Values estimated by a neural network for materials that may not exist (not first-principles results):

- monoclinic FeMn<sub>2</sub>LaO<sub>6</sub> in #11: ML-r²SCAN+U and HSE06 optical permittivity ε<sub>opt</sub> 6.1
- cubic MnTe in #225, manganese vacancy diffusion, ion charge: 2, path: the easiest: ML-r²SCAN on a learned potential's paths migration energy 0.8 eV
- triclinic ZrThCSO in #2: ML-DFT-r2SCAN compression modulus 139 GPa
- amorphous Si<sub>0.8</sub>Nb<sub>0.2</sub>O<sub>2.1</sub>/4H-SiC interface: ML-r²SCAN with hybrid band edges (remark: a learned potential made the glass; this method failed a lab check) electron injection barrier 1.4 eV
- monoclinic Y<sub>3</sub>LaTe<sub>6</sub> in #11: ML-DFT-r2SCAN high-frequency dielectric constant ε<sub>∞</sub> (r2SCAN) 9
- 1:2 ordered perovskite Nb<sub>2</sub>MgBa<sub>3</sub>O<sub>9</sub>(01-12), from the bulk band edges: ML-DFT-HSE06 E<sub>vac</sub> − E<sub>VBM</sub> 6.4 eV
- tetragonal Ga<sub>4</sub>AuPt<sub>3</sub>Ca<sub>2</sub> in #115: ML-DFT-r2SCAN intraband plasma frequency 4.8 eV
- triclinic SnScAuS<sub>3</sub> in #2, absolute temperature 300 K: ML-r²SCAN+rVV10 isotopically pure lattice thermal conductivity 1.4 W/mK
- amorphous Bi56B44 oxide: ML-DFT-r2SCAN (remark: a learned potential made the glass) static dielectric constant ε<sub>0</sub> 18
- Au(111)/1L BiOI contact: ML-r²SCAN+rVV10 W<sub>ad</sub> (unrelaxed) 0.4 J/m2
- Ba2TaO5 in I41/a, O vacancy: ML-DFT-HSE06 (remark: further charges may be stable) (0/+) donor level above the valence band 1.3 eV
- orthorhombic Sn<sub>3</sub>Ta<sub>2</sub>Hf in #19, tantalum vacancy diffusion, path: the easiest: ML-r²SCAN on a learned potential's paths migration energy 2.2 eV
- cubic V<sub>8</sub>Zr<sub>4</sub>LiK<sub>2</sub>Se<sub>24</sub> in #216: ML-DFT-r2SCAN shear elastic modulus 18 GPa
- BL SnAsS<sub>3</sub>: ML-r²SCAN+rVV10 (remark: this method failed a lab check) work of adhesion 0.29 J/m2
- Zn4Pb9Se13S3 in R-3: ML-DFT-HSE06 estimated E<sub>gap</sub> 0.2 eV
- In0.875Al0.125As0.875Sb0.125/Al0.8125Ga0.1875As0.3125Sb0.6875 on GaSb(001): ML-HSE06 + SOC (remark: this method failed a lab check) valence band offset of In<sub>0.875</sub>Al<sub>0.125</sub>As<sub>0.875</sub>Sb<sub>0.125</sub> with respect to Al<sub>0.8125</sub>Ga<sub>0.1875</sub>As<sub>0.3125</sub>Sb<sub>0.6875</sub> -0.1 eV
- SiTe<sub>2</sub>(0001) [P-3m1]/InGaAs<sub>2</sub>(100) [P-4m2] [zincblende (110)] contact: ML-r²SCAN+rVV10 with HSE06 band edges (remark: this method failed a lab check) n-SBH 0.3 eV
- amorphous Ga9Se74S17: ML-r²SCAN+rVV10 (remark: a learned potential made the glass) energy of formation ΔE<sub>f</sub> 0.0 eV atom⁻¹
- rhombohedral CaAm<sub>2</sub>O<sub>7</sub>Y<sub>2</sub> in #167, oxygen vacancy (V<sub>O</sub>): ML-DFT-HSE06 (remark: further charges may be stable) (0/+) donor level above the valence band 2.1 eV
- monoclinic MnLi<sub>4</sub>SO<sub>6</sub> in #5: ML-DFT-r2SCAN high-frequency dielectric constant ε<sub>∞</sub> (r2SCAN) 3.2
- I4/mmm In(101) on R-3c AlF3(01-12): ML-r²SCAN+rVV10 (remark: this method failed a lab check) interfacial work of separation 0.2 J/m2
- YCu2 on GaN(10-10): ML-DFT-r2SCAN interfacial energy σ 0.0 J/m2
- amorphous ZrO<sub>2</sub> with a HfPt overlayer: ML-DFT-r2SCAN (remark: a learned potential made the glass) W<sub>sep</sub> (unrelaxed) 3.8 J/m2
- interface of GaAsSb (37.5% Sb) with Al<sub>0.5625</sub>Ga<sub>0.4375</sub>As<sub>0.3125</sub>P<sub>0.6875</sub>, pseudomorphic on In<sub>0.25</sub>Ga<sub>0.75</sub>As(110): ML-HSE06 + SOC (remark: this method failed a lab check) conduction band offset of Al<sub>0.5625</sub>Ga<sub>0.4375</sub>As<sub>0.3125</sub>P<sub>0.6875</sub> with respect to GaAs<sub>0.625</sub>Sb<sub>0.375</sub> 0.1 eV